Estimates for ideal, clean interfaces

Q: What does ML-r2SCAN+rVV10 give for P4/nmm Ta2Se(001) on P4132 Ta3Al2C(100)?
A: The work of separation is 1.38 J/m².

Q: What does ML-r2SCAN+rVV10 give for a film of cubic KF(100) on cubic LiCl(100)?
A: The work of separation is 0.33 J/m².

Q: What does ML-r2SCAN+rVV10 give for a film of cubic YNiBi(110) on orthorhombic Ca3SiO(100)?
A: The work of separation is 1.53 J/m².

Task: estimate the ML-r2SCAN+rVV10 result for I41/amd Sn(100) on Pm-3m TmMg(110).
Answer: work of separation 2.24 J/m²

Q: What does ML-r2SCAN+rVV10 give for Pnma Co2Si(100) on I222 Ag2BaSnS4(001) (remark: this method failed a lab check: work of separation)?
A: The work of separation is 2.34 J/m².

Q: What does ML-r2SCAN+rVV10 give for a film of cubic HfPdSn(110) on cubic GaSb(110)?
A: The work of separation is 2.37 J/m².

Q: What does ML-r2SCAN+rVV10 give for a film of hexagonal Re(10-10) on orthorhombic Sr2Si(100) (remark: this method failed a lab check: work of separation)?
A: The work of separation is 2.03 J/m².

Task: estimate the ML-r2SCAN+rVV10 result for a film of tetragonal Ti4O5(001) on orthorhombic Pd3S(110).
Answer: work of separation 2.34 J/m²

Task: estimate the ML-r2SCAN+rVV10 result for a film of tetragonal CuAlTe2(103) on cubic BaF2(110).
Answer: work of separation 0.41 J/m²

Task: estimate the ML-r2SCAN+rVV10 result for a film of cubic ZnS(100) on monoclinic ScTaO4(110).
Answer: work of separation 0.78 J/m²

Q: What does ML-r2SCAN+rVV10 give for a film of cubic PaIr3(110) on rhombohedral LaCuO3(01-12)?
A: The work of separation is 4.88 J/m².

Task: estimate the ML-r2SCAN+rVV10 result for P41212 Ti5Si4(100) on R-3m Ba2NF(01-12) (remark: this method failed a lab check: work of separation).
Answer: work of separation 1.51 J/m²